Q: What does ML-r2SCAN with HSE06's shift give for non-crystalline Al$_{0.37}$Ba$_{0.37}$Zr$_{0.26}$O$_{1.45}$ (remark: a learned potential made the glass; this method failed a lab check)?
A: The estimated Tauc band gap is 5.3 eV.

Q: What does ML-r²SCAN give for the (221) surface of Ca7GeAs6 in Pbcn (from the bulk band edges)?
A: The ionisation energy is 3.4 eV.

Q: What does ML-r2SCAN+rVV10 give for Al$_3$ZrSc$_2$ in No. 146?
A: The K$_0$ is 92 GPa.

Q: What does ML-r2SCAN+rVV10 give for the (010) surface of ordered Ga$_{0.5}$Al$_{0.5}$Sb in No. 33?
A: The surface energy σ is 0.6 J/m^2.

Q: What does ML-r²SCAN give for amorphous Si92Al8 oxynitride with 57% N (remark: a learned potential made the glass)?
A: The DC dielectric constant is 6.9.

Task: estimate the ML-HSE result for a Ga-for-P substitution in TiBa$_4$P$_4$ in No. 218 (remark: further charges may be stable).
Answer: (0/-) thermodynamic transition level above the valence band edge 1.0 eV

Task: estimate the ML-r²SCAN result for Ti4SbNbO13 in P2/m.
Answer: ΔE$_f$ -2.9 eV atom⁻¹

Task: estimate the ML-r²SCAN result for U$_3$CaK$_4$O$_{12}$ in No. 229.
Answer: G 53 GPa

Task: estimate the ML-r2SCAN+U+rVV10 result for the (041) surface of ZrPdRbF$_7$ in No. 63.
Answer: surface energy σ 0.5 J/m^2

Q: What does ML-RPBE give for the (001) surface of ScZnO in No. 14?
A: The RPBE adsorption energy of H is -0.2 eV.

Q: What does ML-r2SCAN+rVV10 give for HfSiO$_4$(101) (zircon structure) with a Pb(111) overlayer (remark: this method failed a lab check)?
A: The separation work is 0.7 J/m^2.

Task: estimate the ML-r²SCAN result for Li$_6$DyO$_8$Cl in No. 225.
Answer: ΔE$_f$ -1.9 eV atom⁻¹

Q: What does ML-r²SCAN give for the (210) surface of CsBrSn2Cl6 in Pa-3?
A: The surface energy σ is 0.0 J/m^2.

Task: estimate the ML-r2SCAN, quasi-harmonic to first order result for Cu4FeS4 in I-42m.
Answer: α$_V$/3 at room temperature (r2SCAN) 12 ppm/K

Task: estimate the ML-r2SCAN with hybrid band edges result for the GeO$_{1.22}$N$_{0.52}$/InP heterojunction (remark: a learned potential made the glass; this method failed a lab check).
Answer: electron tunneling barrier 1.2 eV

Q: What does ML-r²SCAN give for Na4Bi3 in Pmmm?
A: The estimated E$_{gap}$ is 0.0 eV.

Q: What does an ML model of the study of a defect (r2SCAN, against HSE06's band edges) give for Dy on Sc's site in YSc3O6 in P21/m (remark: further charges may be stable)?
A: The formation energy of the defect with the Fermi level at mid-gap, under growth conditions that favour it is 0.4 eV.

Task: estimate the ML-r2SCAN+U result for ZrNi$_3$Y$_4$O$_{14}$ in No. 166.
Answer: G 113 GPa

Task: estimate the ML-r2SCAN+rVV10 result for Ca(001) on MoO2(100) (tugarinovite structure) (remark: this method failed a lab check).
Answer: separation work 2.4 J/m^2

Q: What does ML-r2SCAN+rVV10 give for amorphous Ti70Bi16Nb14 oxide (remark: a learned potential made the glass)?
A: The modulus of elasticity in tension is 102 GPa.

Q: What does ML-r2SCAN+U give for Ca2ZnMo4O14 in Cm?
A: The electron effective mass is 5 m₀.

Task: estimate the ML-HSE result for a Ca interstitial in Ca$_2$Ba$_2$As$_2$O in No. 139 (remark: further charges may be stable).
Answer: (+/0) thermodynamic transition level above the valence band edge 1.3 eV

Task: estimate the ML-r²SCAN result for amorphous Sb19Ge19Se56O6 (remark: a learned potential made the glass).
Answer: DC dielectric constant 14

Task: estimate the ML-r2SCAN with HSE06 band edges result for interstitial H in MgCuP in P4/nmm (remark: further charges may be stable).
Answer: (0/-) thermodynamic transition level above the valence band edge 0.3 eV